Surrogate-model predictions

Crystal & Space group & System & Functional & Result \\
\hline
diamond-cubic germanium & - & Li_i-Co_Ge associate & ML-hybrid DFT (HSE06) & association energy (p-type limit, EF = Ev, > 0 is attractive) 0.24 eV \\
wurtzite AlN & P63mc & Ti on Al's site next to W on Al's site & ML-predicted hybrid DFT (HSE06) & association energy (neutral defects, > 0 is attractive) 0.62 eV \\
h-BN & P63/mmc & vacancy of N next to interstitial Cr & estimated hybrid DFT (HSE06) & association energy (Vac_N^• + Cr_i^• -> (Vac_N–Cr_i)^••, > 0 is attractive) 0.74 eV \\
wurtzite GaN & P63mc & Fe on Ga's site next to interstitial Ga & ML-estimated hybrid DFT (HSE06) & association energy (n-type limit, EF = Ec, > 0 is attractive) 1.95 eV \\
monoclinic zirconium dioxide & - & Co_i-Si_Zr associate & ML-predicted hybrid DFT (HSE06) & association energy (Si_Zr′′ + Co_i^× -> (Si_Zr–Co_i)′′, > 0 is attractive) 1.12 eV \\
zinc-blende GaAs & F-43m & S on As's site next to interstitial Na & estimated hybrid DFT (HSE06) & association energy (neutral defects, > 0 is attractive) 0.04 eV \\
tetragonal SrTiO3 & I4/mcm & P on Sr's site next to interstitial F & ML-hybrid DFT (HSE06) & association energy (P_Sr^• + F_i′ -> (P_Sr–F_i)^×, > 0 is attractive) 0.5 eV \\
β-Si3N4 & P63/m & Sn on Si's site next to interstitial H & surrogate hybrid DFT (HSE06) & association energy (neutral defects, > 0 is attractive) 0.37 eV \\
wurtzite ZnO & P63mc & Cu on Zn's site next to Sb on Zn's site & ML-estimated hybrid DFT (HSE06) & association energy (Cu_Zn^× + Sb_Zn^•• -> (Cu_Zn–Sb_Zn)^••, > 0 is attractive) 0.45 eV \\
cubic indium(III) phosphide & F-43m & Lu_In-I_P associate & ML-predicted hybrid DFT (HSE06) & association energy (p-type limit, EF = Ev, > 0 is attractive) 0.11 eV \\
IGZO (InGaZnO4) & P2/m & Mg_Zn-Al_In associate, long-range-ordered alloy & ML-hybrid DFT (HSE06) & association energy (n-type limit, EF = Ec, > 0 is attractive) 0.02 eV \\
HfZrO4 & Pc & Be on Hf's site next to Ca on Zr's site, an ordered alloy & ML-hybrid DFT (HSE06) & association energy (Fermi level at the host's own trapped hole's level, > 0 is attractive) 1.67 eV \\
magnesia (MgO) & Fm-3m & Be_i-Br_O associate & surrogate hybrid DFT (HSE06) & association energy (neutral defects, > 0 is attractive) 0.58 eV \\
beta-gallium(III) oxide & - & Mo_Ga-Hf_Ga associate & ML-hybrid DFT (HSE06) & association energy (Hf_Ga^• + Mo_Ga^•• -> (Hf_Ga–Mo_Ga)^•••, > 0 is attractive) -0.69 eV \\
alpha-aluminum oxide & R-3c & K_i-Fe_Al associate & surrogate hybrid DFT (HSE06) & association energy (Fe_Al′ + K_i′ -> (Fe_Al–K_i)′′, > 0 is attractive) 1.52 eV \\
4H-silicon carbide & - & Sc_Si-Li_C associate & ML-hybrid DFT (HSE06) & association energy (neutral defects, > 0 is attractive) 2.19 eV \\